Task: estimate the ML-DFT (r2SCAN) result for HfOs on SiGe(110).
Answer: specific interfacial energy 1.00 J/m2